Task: estimate the ML-r²SCAN+rVV10 result for the SrZnO2(001)/ilmenite-type CaSnO3(0001) interface (remark: this method failed a lab check).
Answer: work of separation 0.98 J/m^2